PbSe(100) covered by PdSi(101) was studied in ML-r2SCAN+rVV10 with HSE06 band edges (remark: this method failed a lab check), where its electron barrier equals -0.10 eV.
t-ZrO₂(101) covered by LaB₆(111) was studied in ML-r2SCAN+rVV10 with HSE06 band edges (remark: this method failed a lab check), where its electron barrier equals 1.42 eV.
Li₃TaO₄(001) covered by Mo(110) was studied in ML-r2SCAN+rVV10 with HSE06 band edges (remark: this method failed a lab check), where its electron barrier equals 1.88 eV.
Ag₃PS₄(010) covered by Y₃Ge₄(001) was studied in ML-r2SCAN+rVV10 with HSE06 band edges (remark: this method failed a lab check), where its electron barrier equals 1.03 eV.
Within ML-r2SCAN+rVV10 with HSE06 band edges, Lu₂Si₂O₇(010) covered by YbPd(111), fit 2 (remark: this method failed a lab check) is found to have an electron barrier of 1.98 eV.
Pa-3 PdSb2(110) on P-31m BaSb2O6(10-11) was studied in ML-r2SCAN+rVV10 with HSE06 band edges (remark: this method failed a lab check), where its electron barrier equals 1.12 eV.
t-ZrO₂(101) covered by Ag₃Sn(021) was studied in ML-r2SCAN+rVV10 with HSE06 band edges (remark: this method failed a lab check), where its electron barrier equals 1.58 eV.
InSb(110) covered by Os(0001) was studied in ML-r2SCAN+rVV10 with HSE06 band edges (remark: this method failed a lab check), where its electron barrier equals -0.45 eV.
Na₂PtO₂(001) covered by TaB₂(10-11) was studied in ML-r2SCAN+rVV10 with HSE06 band edges (remark: this method failed a lab check), where its electron barrier equals 2.07 eV.
Within ML-r2SCAN+rVV10 with HSE06 band edges, Fm-3m Ag(111) on Pnma BiF3(100) (remark: this method failed a lab check) is found to have an electron barrier of 1.40 eV.
Within ML-r2SCAN+rVV10 with HSE06 band edges, CdTe(110) covered by LaGa₂(10-12) (remark: this method failed a lab check) is found to have an electron barrier of 0.10 eV.
Within ML-r2SCAN+rVV10 with HSE06 band edges, SrTe(100) covered by Ta(110) (remark: this method failed a lab check) is found to have an electron barrier of 0.15 eV.
Nb₂Se₉(010) covered by PtCoO₂(01-12) was studied in ML-r2SCAN+rVV10 with HSE06 band edges (remark: this method failed a lab check), where its electron barrier equals 0.83 eV.
Bi₂Se₃(0001) covered by TiW(111) [bcc (111)] was studied in ML-r2SCAN+rVV10 with HSE06 band edges (remark: this method failed a lab check), where its electron barrier equals -0.53 eV.
Within ML-r2SCAN+rVV10 with HSE06 band edges, SnO₂(100) covered by β-Co(111) (remark: this method failed a lab check) is found to have an electron barrier of -0.16 eV.
InSe(0001) [P6₃/mmc] covered by Ir(100) was studied in ML-r2SCAN+rVV10 with HSE06 band edges (remark: this method failed a lab check), where its electron barrier equals 0.29 eV.